# Estimates from a network trained on simulations for real and hypothetical materials (not simulated directly)

* Ba(110) in contact with O-ended PdCoO2(0001) (delafossite type): ML-r²SCAN+rVV10 (remark: this method failed a lab check) ideal work of separation (W_sep) 3.49 J m⁻²
* Ba3SrNb2O9 (P-3m1), at T = 300 K: ML-DFT-r2SCAN lattice contribution to thermal conductivity in the isotopically pure limit 1.51 W m-1 K-1
* LaPd/HfO2 gate stack, with 2 O/nm² at the interface: ML-DFT-r2SCAN (remark: a learned potential made the glass; this method failed a lab check) effective metal work function 3.44 eV
* ZrSi2N4 (P6_1), migration of the N vacancy, ion charge: -3, path: the easiest: ML-r²SCAN on a learned potential's paths migration barrier 1.51 eV